Within ML-r2SCAN on a learned potential's paths, Bi migration by the vacancy mechanism in Mn3RhBi (Pm-3m) (path: the easiest) is found to have a barrier height for migration of 1.12 eV. N migration by the interstitial mechanism in Y2Hf2N3 (C2/m) (path: the easiest) was studied in ML-r2SCAN on a learned potential's paths, where its barrier height for migration equals 1.13 eV. Lithium hopping between interstitial positions in Li$_4$NbO$_{12}$V$_3$ (R3) (ion charge: 1, path: the easiest) was studied in ML-HSE06 on a learned potential's paths, where its barrier height for migration equals 0.52 eV. Migration of the selenium vacancy in Se$_4$Sr$_3$ (R$\bar{3}$) (path: the easiest) was studied in ML-r2SCAN on a learned potential's paths, where its barrier height for migration equals 0.88 eV. Within ML-r2SCAN on a learned potential's paths, migration of the nitrogen vacancy in AlN$_2$Ta (P4/mmm) (path: the easiest) is found to have a barrier height for migration of 1.92 eV. Migration of the gallium vacancy in GaZr (I4$_1$/amd) (path: the easiest) was studied in ML-r2SCAN on a learned potential's paths, where its barrier height for migration equals 0.87 eV. Within ML-r2SCAN on a learned potential's paths, O migration by the vacancy mechanism in YGaO3 (Pnma) (charge: -2, path: the easiest) is found to have a barrier height for migration of 0.58 eV. Within ML-HSE06 on a learned potential's paths, S migration by the interstitial mechanism in Ag2S2O5 (Imm2) (charge: 2, path: the easiest) is found to have a barrier height for migration of 0.66 eV. Within ML-r2SCAN on a learned potential's paths, migration of the barium vacancy in barium thorate (P4mm) (ion charge: 2, path: the easiest) is found to have a barrier height for migration of 1.98 eV. Within ML-r2SCAN on a learned potential's paths, migration of the nickel vacancy in Ge$_3$Ni$_{12}$V (P4/mmm) (path: the easiest) is found to have a barrier height for migration of 1.08 eV. Tin hopping between interstitial positions in O$_2$Sn$_2$Sr (I4$_1$/amd) (ion charge: 1, path: the easiest) was studied in ML-HSE06 on a learned potential's paths, where its barrier height for migration equals 0.29 eV. Within ML-r2SCAN on a learned potential's paths, migration of the zinc vacancy in zinc metavanadate (C2/m) (ion charge: 2, path: the easiest) is found to have a barrier height for migration of 0.68 eV.